The numbers that follow are not calculations or measurements: all are machine-learned estimates of what the specified method would give. Some random noise has been added.

Density functional theory with ML-HSE06 puts the binding energy (positive if they attract) (between neutral defects) for a Mg substitutional adjacent to S in an interstitial position in Ge (germanium) at 1.6 eV.
For the E_bind (isolated defects minus complex) for neutral defects of Ag on Ge's site next to interstitial Hf in diamond-cubic Ge (Fd-3m), ML-HSE06 yields 2.1 eV.
Going by ML-HSE06, the trapping energy (energy released when the neutral cluster binds one more neutral interstitial) for the defect in silicon-I made by adding one hafnium atom in an interstitial position to a vacancy whose nearest neighbours include three C should be 6.18 eV.
We consider the vacancy-tantalum pair (V_Si–Ta_i) in diamond cubic elemental silicon, for which the ML-HSE06 E_bind (neutral defects, positive means attraction) is 2.9 eV.
The ML-HSE06 result for the binding energy Eb for neutral pair from neutral constituents (energy cost of separating the pair) of a Zn interstitial defect next to a F interstitial defect in zinc-blende Si0.5Ge0.5 (No. 216, an ordered alloy) is 0.85 eV.
What does ML-HSE06 give for the attachment energy (one extra neutral interstitial joining a neutral cluster, positive if bound) of silicon containing interstitial tungsten attached to the As2V cluster? 2.4 eV.
System: the defect in diamond-cubic Ge (Fd-3m) made by adding interstitial sodium to the vacancy-dopant cluster AsV; functional: ML-HSE06; interstitial binding energy (relative to the existing neutral cluster and a distant neutral interstitial, positive if bound): 1.7 eV.
With the ML-HSE06 functional, the binding energy (neutral pair from neutral constituents, positive = bound) for the Bi_Si–Li_Si pair in zinc-blende SiGe (No. 216, long-range-ordered alloy) works out to 1.14 eV.
With the ML-HSE06 functional, the interstitial detachment energy (cost of moving the added interstitial far from the cluster, all species neutral) for a vacancy decorated with three Bi on adjacent substitutional sites in diamond cubic silicon with a single tantalum interstitial attached works out to about 1.3 eV.
ML-HSE06 | a pair made of a substitutional Br atom and a substitutional Y atom in diamond-cubic Ge (Fd-3m) | complex binding energy for neutral pair from neutral constituents (positive if bound) | 3.3 eV
Property: binding energy of the complex (neutral pair from neutral constituents, positive means attraction); system: the S_i–Cd_Si pair in silicon-I; ML-HSE06 value: 1.2 eV.
Entry for a pair made of a substitutional As atom and a substitutional Zr atom in diamond-cubic Ge: ML-HSE06 E_bind (energy cost of separating the pair) for neutral defects = 1.3 eV.
